Surrogate-model predictions

## 4H-SiC in P63mc, Al on Si's site next to interstitial F
ML-predicted HSE results
binding energy E_b for (Al_Si-F_i) (q = -2) from Al_Si (q = -1) + F_i (q = -1) (energy released on pairing): -0.27 eV

## m-HfO2, Be–vacancy complex (BeHf–VO)
ML-predicted HSE results
remark: shallow levels aren't counted
charge-state transition level (2+/0) referenced to the VBM: 1.09 eV

## wurtzite GaN in P63mc, Fe on Ga's site next to interstitial Ga
ML-predicted HSE results
remark: shallow levels aren't counted
charge-state transition level (2+/0) referenced to the VBM: 2.62 eV